Estimated by a model fitted to DFT

Task: estimate the surrogate HSE06 result for the (Na_Al–S_N) defect complex in wurtzite AlN (remark: shallow levels aren't counted).
Answer: (2+/+) CTL above the VBM 0.22 eV